# Surrogate-model predictions for possibly hypothetical materials

## chalcopyrite MgSnSb$_{2}$, Ag atom occupying a Sn lattice site (Ag$_\text{Sn}$)
an ML model of the study of a defect (r2SCAN, against HSE06's band edges) results
remark: further charges may be stable
ΔE$_{f}$ of the defect at midgap under optimal growth conditions for its formation: 1.72 eV

## ZnSe (F$\bar{4}$3m), N in an interstitial position (N$_\text{i}$)
an ML model of the study of a defect (r2SCAN, against HSE06's band edges) results
remark: further charges may be stable
ΔE$_{f}$ of the defect at midgap under optimal growth conditions for its formation: 4.53 eV

## BaGe$_{2}$As$_{2}$ (P4$_{2}$mc), S atom occupying an As lattice site (S$_\text{As}$), in the growth that favours it most
ML-r2SCAN+rVV10 with HSE06 band edges results
remark: further charges may be stable
defect formation energy at mid-gap: 1.38 eV

## YSc$_{3}$O$_{6}$ (Ia$\bar{3}$), N atom occupying an O lattice site (N$_\text{O}$), in the growth that favours it most
ML-r2SCAN with HSE06 band edges results
remark: further charges may be stable
defect formation energy at mid-gap: 1.77 eV

## C$_{5}$H$_{4}$CuO$_{4}$ (P4$_{1}$2$_{1}$2), native H interstitial (H$_\text{i}$), in the growth that favours it most
ML-r2SCAN with HSE06 band edges results
remark: further charges may be stable
defect formation energy at mid-gap: 1.29 eV

## Bi$_{2}$S$_{3}$ (Pnma), H in an interstitial position (H$_\text{i}$), in the growth that favours it most
ML-r2SCAN+rVV10 with HSE06 band edges results
remark: further charges may be stable
defect formation energy at mid-gap: 0.48 eV

## Ca4Al2Si2O11 (C2), Cl on O's site, in the growth that favours it most
ML-r2SCAN with HSE06 band edges results
remark: further charges may be stable
defect formation energy at mid-gap: 2.38 eV

## ZnTe (P6$_{4}$22), H in an interstitial position (H$_\text{i}$)
an ML model of the study of a defect (r2SCAN+rVV10, against HSE06's band edges) results
remark: further charges may be stable
ΔE$_{f}$ of the defect at midgap under optimal growth conditions for its formation: 1.86 eV

## γ-TaON, Co in an interstitial position (Co$_\text{i}$)
an ML model of the study of a defect (r2SCAN, against HSE06's band edges) results
remark: further charges may be stable
ΔE$_{f}$ of the defect at midgap under optimal growth conditions for its formation: 0.38 eV

## Pb$_{4}$TiO$_{6}$ (Cc), Mn atom occupying a Ti lattice site (Mn$_\text{Ti}$)
an ML model of the study of a defect (r2SCAN, against HSE06's band edges) results
remark: further charges may be stable
ΔE$_{f}$ of the defect at midgap under optimal growth conditions for its formation: 0.43 eV

## BaSb$_{2}$F$_{12}$ (P$\bar{1}$), S atom occupying a F lattice site (S$_\text{F}$), in the growth that favours it most
ML-r2SCAN+rVV10 with HSE06 band edges results
remark: further charges may be stable
defect formation energy at mid-gap: 1.79 eV

## Ce2Tl2S2TeSe (P4mm), Mg on Ce's site, in the growth that favours it most
ML-r2SCAN with HSE06 band edges results
remark: further charges may be stable
defect formation energy at mid-gap: 1.03 eV

## Rb$_{2}$Pt(CN)$_{4}$ (Imma), H in an interstitial position (H$_\text{i}$), in the growth that favours it most
ML-r2SCAN with HSE06 band edges results
remark: further charges may be stable
defect formation energy at mid-gap: 1.15 eV

## Ba2SnO4 (I4/mmm), interstitial Si
an ML model of the study of a defect (r2SCAN, against HSE06's band edges, with one trapped carrier's self-interaction removed) results
remark: further charges may be stable
ΔE$_{f}$ of the defect at midgap under optimal growth conditions for its formation: 3.17 eV

## HgSe (P3221), Li on Hg's site, in the growth that favours it most
ML-r2SCAN+rVV10 with HSE06 band edges results
remark: further charges may be stable
defect formation energy at mid-gap: 0.32 eV

## Sr$_{4}$Bi$_{2}$O (I4mm), Cs atom occupying a Sr lattice site (Cs$_\text{Sr}$)
an ML model of the study of a defect (r2SCAN+rVV10, against HSE06's band edges) results
remark: further charges may be stable
ΔE$_{f}$ of the defect at midgap under optimal growth conditions for its formation: 0.40 eV